Estimated by a model fitted to DFT

Ga on C's site next to interstitial Cl in 4H-SiC (space group P63mc) was studied in ML-predicted DFT-HSE06, where its binding energy (positive if they attract) (Ga_C(+1) + Cl_i(+1) → Ga_C–Cl_i(+2)) equals 0.58 eV.
Au migration by the interstitial mechanism in HfO2 (space group Pca21) (polar orthorhombic, charge +1) was studied in surrogate DFT-HSE06, where its migration barrier equals 1.27 eV.